Output of a DFT surrogate for real and hypothetical materials:

With ML-r²SCAN, we obtain for Sr<sub>10</sub>Bi<sub>3</sub>P (P-42<sub>1</sub>m, #113) an interband ε2 (1 eV) of 9.5.